Estimates, from a fitted model

Columns: ML-estimated Debye θ [kelvin]; ML-estimated average atomic volume [Å³]; ML-estimated bulk modulus B [GPa]
W$_{0.9}$Ta$_{0.1}$O$_{3}$, 351, 14.22, 83
CsTeS, 130, 37.8, 14.3
Li$_{0.24}$Ag$_{0.06}$TaS$_{2}$, 255, 18.72, 84
Fe0.6Rh1.4, 430, 13.42, 221
Cu$_{7}$Ni$_{3}$, 379, 11.47, 154
Dy$_{6}$WO$_{12}$, 400, 13.57, 158
Fe$_{0.2375}$Ga$_{0.0125}$TiS$_{2}$, 407, 17.88, 77
CoPt$_{3}$Li (Pm-3m), 273, 14.00, 184